These calculated values have been blurred a little, so none is exact

Crystal & System & Functional & Remark & Binding energy (attraction positive) for As_C(0) + Ge_C(0) + e⁻ → As_C–Ge_C(-1) [eV] \\
\hline
diamond & nearest-neighbor pair of germanium at a carbon site and arsenic replacing a carbon atom & approximate HSE06 & As_C–Ge_C(-1) has rearranged away from the named sites; the host may rearrange around As_C–Ge_C(-1) & -0.28 \\